Surrogate-model predictions

We ran estimated HSE06 on a nearest-neighbor pair of Lu replacing a Si atom and a Li_Si substitution in alpha-quartz SiO2 in P3221 (remark: shallow levels aren't counted) and found that its ε(-3/-4) − E_V is 5.4 eV.
When Ga on the Al site next to Mo at an Al site in wurtzite AlN is calculated with ML-predicted HSE06 (remark: shallow levels aren't counted), the (+2/+1) level measured from the valence band maximum is 1.93 eV.
We ran ML-HSE06 on Cl at a site normally held by O next to B substituting for Al in α-Al2O3 (remark: shallow levels aren't counted) and found that its thermodynamic charge transition level (+3/+2) from the valence band is 0.07 eV.
We ran ML-HSE06 on the 1NN complex of F at an interstitial site with an extra Li atom between lattice sites in monoclinic HfO2 and found that its association energy for F_i(-1) + Li_i(+1) → F_i–Li_i(0) is 0.67 eV.
When the Ru interstitial, q = +1 in ZnO (wurtzite) is calculated with estimated r2SCAN, the migration barrier is 0.83 eV.
When an extra, interstitial Cl atom beside Ta replacing a Ce atom in ceria (CeO2) in Fm-3m is calculated with surrogate HSE06 (remark: shallow levels aren't counted), the +1/0 ionization level above the VBM is 2.54 eV.
We ran ML-predicted HSE06 on the Cd_Al-H_i complex in zinc-blende AlAs (remark: shallow levels aren't counted) and found that its thermodynamic 0/-2 level above the valence band is 1.62 eV.
We ran ML-estimated HSE06 on iron migration by the vacancy mechanism in GaN in P63mc (wurtzite, on Ga's site, paired with a vacancy of Ga, charge -1) and found that its energy barrier for diffusion (excluding formation) is 2.53 eV.
When F on the O site next to a Fe_i interstitial in monoclinic ZrO2 is calculated with ML-estimated HSE06, the energy lowering upon pairing, F_O(+1) + Fe_i(-1) → F_O–Fe_i(0) is 0.42 eV.
We ran surrogate HSE06 on substitutional Y on the Ti sublattice diffusing with a Ti vacancy [-5] in rutile TiO2 and found that its migration energy is 2 eV.
We ran ML-r2SCAN on Ta_i, q = +5 in YF3 (orthorhombic) and found that its migration energy is 2.59 eV.
When the nearest-neighbour pair of a single Al atom replacing W and P substituting for W in bulk 2H-WSe2 is calculated with ML-HSE06, the association energy for Al_W(-1) + P_W(+1) → Al_W–P_W(0) is 0.65 eV.
When a complex of a beryllium atom at an interstitial site and an extra, interstitial iron atom in diamond cubic Si in Fd-3m is calculated with estimated HSE06, the binding energy (positive if they attract) (Be_i(0) + Fe_i(0) → Be_i–Fe_i(0)) is 0.63 eV.
When an interstitial H atom and Ga at a site normally held by Hf on neighbouring sites in HfZrO4 in Pc (an ordered alloy) is calculated with surrogate HSE06, the binding energy (positive if they attract) (Fermi level at mid-gap) is 0.61 eV.
We ran surrogate HSE06 on K on the Ga sublattice immediately neighbouring Sn occupying one In site in crystalline InGaZnO4, with Ga and Zn ordered in rows and found that its charge-conserving binding energy for K_Ga(-1) + Sn_In(+1) → K_Ga–Sn_In(0) is 0.49 eV.
When a Be atom occupying a C site next to a F interstitial in diamond is calculated with estimated HSE06, the stabilization energy of the pair in Be_C(-1) + F_i(-1) → Be_C–F_i(-2) is 0.38 eV.
When the nearest-neighbour configuration of one B atom in place of a host Mo atom and an empty S lattice site in 2H-MoS2 in P63/mmc is calculated with ML-HSE06, the binding energy of the -3 complex is 0.32 eV.
We ran ML-predicted HSE06 on a F atom at an interstitial site beside Mg in place of one B atom in h-BN in P63/mmc and found that its binding energy (positive if they attract) (Mg_B(0) + F_i(+1) → Mg_B–F_i(+1)) is 2.19 eV.
When an extra, interstitial fluorine atom beside a carbon interstitial in germanium is calculated with estimated HSE06, the binding energy for all-neutral constituents is 1.43 eV.
When the nearest-neighbour pair of Cd occupying one In site and Cu at an interstitial site in zinc-blende InP is calculated with ML-estimated HSE06, the complex binding energy with E_F at mid-gap is 0.48 eV.
We ran ML-predicted HSE06 on an iron interstitial beside nitrogen on the oxygen site in beta-Ga2O3 in C2/m and found that its E_B (neutral) is 1.98 eV.
When migration of interstitial Te in GaAs in F-43m (zinc-blende, charge -2) is calculated with surrogate HSE06, the kinetic barrier to long-range diffusion is 1.1 eV.
We ran ML-predicted HSE06 on the 1NN complex of substitutional Be on the In site with O at an interstitial site in In0.5Ga0.5As, with In and Ga in alternate (001) planes (the real alloy is mostly random) and found that its neutral complex dissociation energy is 0.45 eV.
We ran surrogate r2SCAN on interstitially diffusing Ta in charge state +2 in wurtzite BeO and found that its migration barrier is 2.04 eV.
When Ge on Si's site next to interstitial Cr in 4H-SiC in P63mc is calculated with surrogate HSE06, the charge-neutral pair binding energy is -0.01 eV.
When one Zr atom in place of a host La atom and N occupying one O site side by side in rhombohedral LaAlO3 in R-3c is calculated with surrogate HSE06 (remark: shallow levels aren't counted), the position of the +4/+2 level above the VBM is 1.29 eV.
When a Cu_i interstitial beside a Si atom occupying a Ga site in 3C-GaP is calculated with ML-HSE06 (remark: shallow levels aren't counted), the ε(+2/0) referenced to the valence band edge is 1.38 eV.
We ran ML-HSE06 on a complex of silver at a germanium site and hafnium replacing a germanium atom in alpha-quartz GeO2 in P3121 and found that its binding energy (positive if they attract) (between neutral defects) is 0.64 eV.
When Ca on Sn's site next to interstitial Cu in rutile SnO2 is calculated with estimated HSE06, the binding energy (positive if they attract) (Fermi level at the conduction band's bottom) is 1.5 eV.
When interstitial F next to interstitial Fe in bixbyite In2O3 is calculated with ML-predicted HSE06, the neutral-state association energy is 2.22 eV.
We ran ML-predicted HSE06 on the +1 state of the As interstitial in WS2 (bulk 2H) and found that its migration barrier is 0.95 eV.
When B atom at an interstitial site [+3] in Si3N4 in P63/m (β-phase) is calculated with ML-r2SCAN, the energy barrier for diffusion (excluding formation) is 0.71 eV.